# Learned estimates of DFT results for real and hypothetical materials

Formula  Space group  Case  Theory  Remark  Result
CeYZn$_2$As$_2$O$_2$  P4mm, tetragonal  -  ML-DFT (r2SCAN)  without LO-TO splitting  highest optical phonon frequency at Γ 451 cm⁻¹
SrBe$_4$I$_{10}$  I$\bar{4}$, tetragonal  -  ML-DFT (r2SCAN)  -  ε$_{elec}$ from r2SCAN 3.41
Ti  Im-3m  dilute Mg solute  ML-DFT (r2SCAN)  -  solution energy referenced to the solute's elemental chemical potential 0.58 eV
BaFeNiAs$_2$  I$\bar{4}$m2, tetragonal  (100) face  ML-DFT (r2SCAN)  -  surface energy 0.81 J m⁻²
barium dysprosium niobate  P2$_1$/c, monoclinic  Dy–Ba exchange defect, charge: 0  ML-DFT (r2SCAN)  -  energy required to interchange two atoms on nearby lattice sites 2.72 eV
aluminium oxide  R$\bar{3}$c, rhombohedral  substitutional Ca on the Al site  ML-DFT (r2SCAN)  further charges may be stable  trap level E$_t$ − E$_v$ (0/1-) 1.43 eV
Li$_2$UW$_2$O$_{10}$  P$\bar{1}$, triclinic  -  ML-DFT (r2SCAN)  -  ΔE$_f$ -2.63 eV atom⁻¹
amorphous Ga$_{11}$Ge$_{17}$S$_{36}$Se$_{36}$  -  -  an ML model of a learned potential  -  density 3.43 g cm⁻³
CrSnFeO$_6$  P4$_2$nm, tetragonal  -  ML-hybrid DFT (HSE06)  -  optical dielectric constant 7.64
Rh$_2$Ge–InAs(001) interface  -  -  ML-r2SCAN with HSE06 band edges  this method failed a lab check  electron Schottky barrier -0.30 eV
amorphous Si53Ge29S18  -  -  ML-r2SCAN with HSE06's shift  a learned potential made the glass; this method failed a lab check  predicted Tauc gap 1.08 eV
Sm2Cu3Si  R-3m  -  ML-DFT (r2SCAN)  -  ΔE$_f$ -0.36 eV atom⁻¹
Y$_2$NdAgAl$_2$O$_9$  P$\bar{3}$c1, trigonal  neutral O vacancy, O-rich  ML-DFT (r2SCAN)  -  energy of formation 1.59 eV
In$_3$GaP$_4$  Cm, monoclinic  substitutional Mg on the In site  ML-r2SCAN with HSE06 band edges  further charges may be stable  trap level E$_t$ − E$_v$ (0/1-) 0.04 eV
Cu$_4$Ni$_3$IrRh$_{12}$  Cmcm, orthorhombic  -  ML-hybrid DFT (HSE06)  -  predicted energy gap 0.00 eV
Ba$_3$Nb$_2$O$_8$  R$\bar{3}$m, rhombohedral  -  ML-DFT (PBEsol)  -  G 26.3 GPa